Machine-learning estimates, not calculations

{"compound": "W(111) (Im-3m) on top of Mo(100) (Im-3m)", "method": "surrogate r2SCAN+rVV10", "work of separation (WoS) [J m⁻²]": 5.7}
{"compound": "P63/mcm Y5Ge3(0001) on F-43m AlSb(111)B", "method": "surrogate r2SCAN+rVV10", "remark": "this method failed a lab check: work of separation", "work of separation (WoS) [J m⁻²]": 2}
{"compound": "PdTe(10-10) (P63/mmc) on top of Ta(100) (Im-3m)", "method": "surrogate r2SCAN+rVV10", "work of separation (WoS) [J m⁻²]": 3.5}
{"compound": "Ce(111) on CoO-ended PtCoO2(01−11) (delafossite structure)", "method": "surrogate r2SCAN+rVV10", "remark": "this method has passed no lab check, and failed one on pairs that react", "interfacial cleavage energy [J m⁻²]": 4}
{"compound": "Cu3Sn(021) (Pmmn) on top of NbB2(10-11) (P6/mmm)", "method": "surrogate r2SCAN+rVV10", "work of separation (WoS) [J m⁻²]": 2.3}
{"compound": "YbIn(110) (Pm-3m) on top of PtSi(101) (Pnma)", "method": "surrogate r2SCAN+rVV10", "work of separation (WoS) [J m⁻²]": 2.8}
{"compound": "NbB2(0001) (P6/mmm) on top of AgGaSe2(101) (I-42d)", "method": "surrogate r2SCAN+rVV10", "remark": "this method failed a lab check: work of separation", "work of separation (WoS) [J m⁻²]": 2.7}
{"compound": "Pm-3n Nb3Ge(111) on P63/mmc MoTe2(0001)", "method": "surrogate r2SCAN+rVV10", "remark": "this method failed a lab check: work of separation", "work of separation (WoS) [J m⁻²]": 1.3}
{"compound": "InSe(0001) (P-6m2) on top of Ag2BaSnS4(010) (I222)", "method": "surrogate r2SCAN+rVV10", "work of separation (WoS) [J m⁻²]": 0.2}
{"compound": "RbSmSe2(0001) (R-3m) on top of HfZrO4(001) (P-1) [baddeleyite (001)]", "method": "surrogate r2SCAN+rVV10", "work of separation (WoS) [J m⁻²]": 0.4}
{"compound": "Cr5B3(112) (I4/mcm) on top of BiVO4(11-1) (C2/c)", "method": "surrogate r2SCAN+rVV10", "remark": "this method failed a lab check: work of separation", "work of separation (WoS) [J m⁻²]": 2.2}
{"compound": "Mo(110)/δ-MoN-structured MoN(0001) interface", "method": "surrogate r2SCAN+rVV10", "remark": "this method has passed no lab check, and failed one on pairs that react", "interfacial cleavage energy [J m⁻²]": 4.9}
{"compound": "CuS(0001) (P63/mmc) on top of SnO2(110) (P42/mnm)", "method": "surrogate r2SCAN+rVV10", "remark": "this method failed a lab check: work of separation", "work of separation (WoS) [J m⁻²]": 1}
{"compound": "P63/mmc Mo2GaC(0001) on F-43m BP(111)B", "method": "surrogate r2SCAN+rVV10", "remark": "this method failed a lab check: work of separation", "work of separation (WoS) [J m⁻²]": 3.5}
{"compound": "Ru(0001) (P63/mmc) on top of CaGeN2(101) (I-42d)", "method": "surrogate r2SCAN+rVV10", "remark": "this method failed a lab check: work of separation", "work of separation (WoS) [J m⁻²]": 2.3}
{"compound": "HfSi(110) (Pnma) on top of Ti5Si3(10-10) (P63/mcm)", "method": "surrogate r2SCAN+rVV10", "work of separation (WoS) [J m⁻²]": 4}